Rough figures, taken from calculations and perturbed at random.

For reference, the approximate r2SCAN with HSE06 band edges electron barrier height for Ni2Si on Si(111), with segregated B (remark: this method failed its lab check) is about 0.78 eV.
[approximate HSE06 + SOC] The Ev(AlSb) - Ev(In₀.₆₈₇₅Ga₀.₃₁₂₅As) for an AlSb/InₓGa₁₋ₓAs (x = 0.6875) heterostructure on InAs(001) is about 0.2 eV.
Within the approximate r²SCAN approximation, the E_seg (relative to bulk GaN) for Se in place of N at the interface of AlN on GaN(0001) (2.85×10¹⁴ per cm²) takes the value 0.01 eV.
Evaluating the dopant segregation energy (interface minus Si bulk) for an interstitial H atom at the Si₀.₅Ge₀.₅-on-Si(110) interface (1.19 x 10^14 cm^-2) (remark: the alloy is an ordered stand-in) with approximate HSE06 gives about 0.00 eV.
The approximate HSE06 + SOC data give the Ec(In₀.₈₁₂₅Ga₀.₁₈₇₅As₀.₁₈₇₅P₀.₈₁₂₅) - Ec(In₀.₅₆₂₅Al₀.₄₃₇₅As) for an InₓAl₁₋ₓAs (x = 0.5625)/In₀.₈₁₂₅Ga₀.₁₈₇₅As₀.₁₈₇₅P₀.₈₁₂₅ heterostructure on InP(110) as -0.03 eV.
For reference, the approximate r2SCAN+rVV10 with HSE06 band edges Ec(CaFI) - Ec(arsenene) for CaFI on arsenene is 1.86 eV.
With exchange and correlation described by approximate HSE06, the association energy (positive if bound) for neutral pair from neutral constituents for a complex of tellurium incorporated on the phosphorus sublattice and magnesium incorporated on the gallium sublattice in 3C-gallium(III) phosphide is 2.28 eV.
The approximate r²SCAN data give the dopant segregation energy (interface minus Ge bulk) for Li as an interstitial at the interface of Ge on Si0.25Ge0.75(001) (1.59×10¹⁴ per cm²) (remark: the alloy is an ordered stand-in) as about -0.1 eV.
Using approximate HSE06, we find that the association energy (positive if bound) for neutral pair from neutral constituents for a complex of tin incorporated on the gallium sublattice and magnesium incorporated on the zinc sublattice in IGZO (InGaZnO₄) (P2/m, modeled as an ordered alloy) is -0.20 eV.
Within approximate r2SCAN (Ansatz, relaxing), the segregation energy per defect for a (101̄5) grain boundary in ruthenium with carbon occupying interstitial position 2 comes to -1.12 eV.
The approximate HSE06 result for the partitioning energy (bulk In₀.₅Al₀.₅As minus bulk In₀.₅Ga₀.₅As) of Cd replacing Al, Ga or In at the interface of In₀.₅Al₀.₅As grown on (001) In₀.₅Ga₀.₅As (1.44 x 10^14 cm^-2) is 0.17 eV.
For the association energy (positive if bound) for (Al_Sn-V_O)¹⁺ from Al_Sn¹⁻ + V_O²⁺ for a complex of an oxygen vacancy and aluminum incorporated on the tin sublattice in rutile stannic oxide, the approximate r²SCAN value is about 1.1 eV.
The energy difference ΔE (Al site in the bulk-like region of In₀.₅Al₀.₅As minus main interfacial site) obtained with approximate r²SCAN for Al- or In-site Ge at the In₀.₅Al₀.₅As-on-InP(001) interface (1.43 x 10^14 cm^-2) is about 0.04 eV.
The approximate r²SCAN functional places the formation energy ΔEf per vacancy for migration of the Mo_Al–V_Al pair in aluminum (Al) (Fm3̄m, fcc) at 0.78 eV.
Here the trap level Et − Ev (1+/1-) for a complex of an interstitial hydrogen atom and substitutional tin in diamond-cubic germanium (Fd3̄m) is given by approximate r²SCAN as about 0.44 eV.
Modelling migration of the Zr_La–V_La pair in lanthanum(III) oxide (La₂O₃) (P3̄m1, hexagonal, charge state -2) with approximate HSE06, one finds that the Em in the (0 0 1) plane is about 1.54 eV.
